Neither calculated nor measured, every value below is a machine-learned model's estimate of what the named method would find. Some random noise has been added.

At the ML-estimated HSE06 level, the binding energy (cost of moving the two defects far apart, all species neutral) for the 1NN complex of one N atom in an interstitial position with Na at a site normally held by Si in SiGe, ordered as zinc blende (the real alloy is random) is 1.4 eV.
Next is O at an interstitial site added to the In2V complex in silicon, where ML-estimated HSE06 puts the incremental binding energy (separate cluster and interstitial minus the combined complex, all neutral) at about 1.9 eV.
ML-estimated HSE06 predicts the total cluster binding energy for a vacancy decorated with one P and two Ga on adjacent substitutional sites in Si (Fd-3m) (remark: all defects neutral) to be 4.1 eV.
Evaluating the pair binding energy (neutral charge states, negative if unbound) for the nearest-neighbour configuration of C on a host lattice site and substitutional H in Ge with ML-estimated HSE06 gives 0.01 eV.
Property: association energy (energy released on pairing, with all species neutral); system: Ge containing a single S interstitial and substitutional Cl as nearest neighbours; ML-estimated HSE06 value: 2.53 eV.
Next is interstitial Co and one B atom in place of a host Ge atom on neighbouring sites in SiGe, ordered as zinc blende (the real alloy is random), where ML-estimated HSE06 puts the pair binding strength (energy by which the neutral pair lies below its separate neutral constituents) at 1.1 eV.
As for an extra Fe atom between lattice sites trapped by the dopant-decorated vacancy Se3V in germanium (remark: all defects neutral), the interstitial trapping energy with ML-estimated HSE06 comes out at 2.5 eV.
Result for one B atom in an interstitial position directly beside the Ta-on-Ge substitution in Ge, ML-estimated HSE06 level, neutral-pair binding energy (positive when the pair is more stable than its separate neutral parts): about 1.63 eV.
Result for the S3V complex in Ge after capturing one Cl atom in an interstitial position, ML-estimated HSE06 level, trap binding energy (last interstitial only, all species neutral, positive if trapped): 3.4 eV.
